These calculated values have been blurred a little, so none is exact.

For Si$_{i}$ diffusion in θ-alumina (q = +4) (remark: In r2SCAN a form with the displaced host atom further from the guest, or the host further rearranged, lies up to 0.2 eV below the lowest compact form), the upper bound on the migration barrier (in all three dimensions) at the approximate DFT-r2SCAN level of theory is about 1.83 eV.
Method: approximate DFT-r2SCAN; property: upper bound on the migration barrier (in all three dimensions); structure: Ru migration by the interstitial mechanism in GeO2 (P3121, α-quartz, charge +1, unpaired electrons: 3); value: about 1.2 eV.
When vacancy-mediated In diffusion on the Al sublattice in θ-alumina (q = -3) is treated with approximate DFT-r2SCAN, the upper bound on the migration barrier (within the (1 0 0) plane) is 3.04 eV.
This section concerns Ti migration by the interstitial mechanism in SnO2 (P42/mnm, rutile, charge +4) (remark: The lowest form's or the saddle's largest moves, in the smaller cell and then in HSE06, add up to over 0.8 Å, so HSE06's value is less sure), whose upper bound on the migration barrier (in all three dimensions) in approximate DFT-r2SCAN is about 1.56 eV.
We consider Pd$_{i}$ diffusion in zircon-type ZrSiO$_{4}$ (q = 0), for which the approximate DFT-r2SCAN upper bound on the migration barrier (in all three dimensions) is 2.54 eV.
Approximate DFT-r2SCAN puts the upper bound on the migration barrier (in all three dimensions) for Ca$_{i}$ diffusion in 4H-silicon carbide (q = +2) at about 3.01 eV.
As for Be$_{i}$ diffusion in β-gallium oxide (q = +2), the upper bound on the migration barrier (in all three dimensions) with approximate DFT-r2SCAN comes out at 1.53 eV.
